Estimates, from a fitted model

# ML-estimated band gap energy [electronvolts]; ML-estimated temperature of fusion [K]
SrLaCuS3 [No. 62] = 2.43 1500
TlCe2CuSe4 = 1.38 1500
CsSnP = 1.03 970
Tb2BiAg7S6Se2 = 1.20 1200
YNbO3Te = 1.36 1700
Ga1.3Sb0.7Se0.3 = 0.73 920
Ca2MoO6Zn = 2.73 1800
Ba3SeN = 1.13 1400
Eu3SbP = 0.72 1700
Cu0.645Ga0.615Ge0.38S1.4Te0.6 = 1.74 1100
MgPbS3 = 1.64 1100
Hf2ON2 = 2.90 2800
BaCeO2.97S0.03 [No. 62] = 4.06 2200
KLaSnS4 [No. 4] = 2.77 1200
Fe0.92Al0.08ZnMo3O8 = 1.17 1500
Ag3BiS3 = 1.57 840
CuAl0.6Ga0.4Te2 = 1.61 1200
Ag0.32Sb0.02Bi1.98Se3 = 0.58 960
V2.29Ni0.3Pb0.3977Zn0.0123O5 = 0.98 1500
Ca3GaSb3 = 0.71 1400
Tl6Br4S = 2.08 650
Al2CoAg2PbS6 = 1.90 1200
ScCuPbS3 = 1.40 1300
FeGa2.7Al0.3 = 0.39 1000